Properties predicted by machine learning for possibly hypothetical materials (not first-principles results):

Q: What does ML-r²SCAN+U shifted to the HSE06 gap give for Cs4KNaFe2F12 in R-3m?
A: The birefringence Δn at long wavelengths is 0.0027.

Q: What does ML-r²SCAN shifted to the HSE06 gap give for RbCuZrSe2S in Cmcm?
A: The birefringence Δn at long wavelengths is 0.56.

Task: estimate the ML-r²SCAN+U shifted to the HSE06 gap result for BaCa3Mn2O8 in R3m.
Answer: birefringence Δn at long wavelengths 0.069

Task: estimate the ML-r²SCAN+rVV10 shifted to the HSE06 gap result for tetragonal RaBrF in No. 129.
Answer: birefringence Δn at long wavelengths 0.0113